Estimated by a model fitted to DFT

At the surrogate r²SCAN+rVV10 level, P-6m2 TaN(10-10) on P-6m2 NbN(10-11) shows a work of separation per unit area of 3.87 J/m2.

At the surrogate r²SCAN+rVV10 level, C2/m Ni3Sn4(100) on Im-3m Ta(110) shows a work of separation per unit area of 3.49 J/m2.

At the surrogate r²SCAN+rVV10 level, P42/mnm Bi2MgO6(101) on P42/mnm TiO2(101) shows a work of separation per unit area of 1.51 J/m2.

According to surrogate r²SCAN+rVV10, Pm-3m HoHg(111) on P63/mmc NbSe2(0001) has a work of separation per unit area of 2.27 J/m2.

At the surrogate r²SCAN+rVV10 level, InSb(110) (F-43m)/Ca<sub>3</sub>AsN(100) (Pnma) shows a work of separation per unit area of 1.07 J/m2.

According to surrogate r²SCAN+rVV10, Pd<sub>3</sub>S(001) (Cmcm)/HfMo<sub>2</sub>(110) (Fd-3m) has a work of separation per unit area of 4.74 J/m2.

According to surrogate r²SCAN+rVV10, WC-terminated W<sub>2</sub>C(110) with an Al(001) overlayer (remark: this method has passed no lab check, and failed one on pairs that react) has an interface separation energy of 3.35 J/m2.

According to surrogate r²SCAN+rVV10, Pm-3m YPt3(100) on P4mm PbTiO3(100) (remark: this method failed a lab check: work of separation) has a work of separation per unit area of 2.83 J/m2.